According to ML-r2SCAN+U and HSE06, Mg$_{3}$Bi$_{2}$O$_{8}$ in Cmce has an electronic permittivity of 3.88.

According to ML-r2SCANh, BaCaTc$_{2}$O$_{8}$ in P$\bar{3}$m1 has an electronic permittivity of 3.19.

According to ML-r²SCAN, Li$_{6}$ThZr$_{2}$N$_{6}$ in P$\bar{3}$1m has an electronic permittivity by r2SCAN of 6.70.

According to ML-r²SCAN, SrZnO$_{2}$ in I$\bar{4}$2d has an electronic permittivity of 3.78.